Predictions of a model fitted to DFT for known or invented materials:

crystal	functional	estimated first layer's gap [eV]
junction between Ga0.6875Al0.3125Sb and Ga0.5Al0.5Sb (substrate: ZnTe(001))	ML-HSE06+SOC	1.0
junction between Ga0.3125In0.6875As and In0.8125Ga0.1875As0.8125P0.1875 (substrate: InP(001))	ML-HSE06+SOC	0.48
Cd0.8125Mg0.1875S0.0625Te0.9375/Zn0.1875Cd0.25Mg0.5625Te on CdTe(001)	ML-HSE06+SOC	1.5
AlAs/In0.8125Al0.1875As0.625Sb0.375 on InAs(001)	ML-HSE06+SOC	1.1
junction between In0.5Al0.5As0.875P0.125 and Zn0.1875Cd0.125Mg0.6875Se (substrate: GaAs(001))	ML-HSE06+SOC	1.6
junction between Al0.375In0.625P and AlAs (substrate: Ge(110))	ML-HSE06+SOC	2.0
junction between GaP0.25As0.75 and In0.125Al0.125Ga0.75P (substrate: GaAs0.1875P0.8125(001))	ML-HSE06+SOC	1.7
junction between In0.25Ga0.75As0.3125P0.6875 and Al0.5Ga0.5As0.75Sb0.25 (substrate: GaAs(001))	ML-HSE06+SOC	1.7
junction between AlSb0.3125As0.6875 and In0.125Al0.8125Ga0.0625As0.625P0.25Sb0.125 (substrate: InP(110))	ML-HSE06+SOC	1.6
junction between Al0.4375In0.5625Sb and Al0.375In0.625As (substrate: InSb(110))	ML-HSE06+SOC	0.51
junction between Ga0.6875In0.3125As and Al0.4375In0.5625As (substrate: GaAs(001))	ML-HSE06+SOC	0.9
junction between Ga0.125In0.875As and In0.75Ga0.25As0.75Sb0.25 (substrate: In0.375Al0.625As(001))	ML-HSE06+SOC	0.37
junction between Ge0.84375Si0.15625 and Ge0.71875Si0.28125 (substrate: Si0.125Ge0.875(001))	ML-HSE06+SOC	0.9
junction between Sn0.125Ge0.875 and Ge0.75Si0.25 (substrate: GaAs(110))	ML-HSE06+SOC	0.28
junction between AlP and Ge0.90625Si0.09375 (substrate: GaP(001))	ML-HSE06+SOC	2.1
junction between In0.3125Ga0.6875As0.3125Sb0.6875 and Cd0.8125Hg0.1875Se (substrate: GaSb(001))	ML-HSE06+SOC	0.28
junction between AlSb and In0.5Al0.5As0.75Sb0.25 (substrate: InAs(001))	ML-HSE06+SOC	1.4
GaAs0.5625Sb0.4375/ZnSe0.1875Te0.8125 on InP(001)	ML-HSE06+SOC	0.7
junction between In0.6875Ga0.3125As0.25P0.75 and Al0.625In0.375As (substrate: GaAs(001))	ML-HSE06+SOC	1.4
junction between GaSb0.6875As0.3125 and Al0.375In0.625Sb (substrate: GaSb(001))	ML-HSE06+SOC	0.31
InAs0.9375Sb0.0625/MgSe on In0.4375Ga0.5625Sb(001)	ML-HSE06+SOC	0.12
junction between ZnSe and Ga0.75In0.25As (substrate: AlP0.5Sb0.5(110))	ML-HSE06+SOC	2.0
junction between AlP and In0.0625Al0.9375As0.875Sb0.125 (substrate: GaP(001))	ML-HSE06+SOC	2.2
junction between InP0.4375As0.5625 and Al0.9375In0.0625P (substrate: In0.875Ga0.125As(001))	ML-HSE06+SOC	0.7
junction between InAs and In0.875Al0.125As0.4375P0.5625 (substrate: InAs(001))	ML-HSE06+SOC	0.29
junction between Ga0.6875In0.3125P and GaP0.125As0.875 (substrate: GaAs(001))	ML-HSE06+SOC	2.0
junction between In0.8125Al0.1875As0.5P0.5 and GaSb0.5As0.5 (substrate: InP(001))	ML-HSE06+SOC	1.2
junction between GaP and Al0.625Ga0.375As0.6875Sb0.3125 (substrate: GaAs(001))	ML-HSE06+SOC	1.6
AlSb/InP on Al0.9375Ga0.0625Sb(001)	ML-HSE06+SOC	1.5
Si0.0625Ge0.9375/Si on Ge(001)	ML-HSE06+SOC	0.8
Zn0.3125Mg0.6875S0.625Se0.375/Si0.0625Ge0.875Sn0.0625 on Si0.25Ge0.75(001)	ML-HSE06+SOC	3.4
junction between Ge0.28125Si0.71875 and In0.125Ga0.875As0.75P0.25 (substrate: In0.125Al0.875As(001))	ML-HSE06+SOC	0.6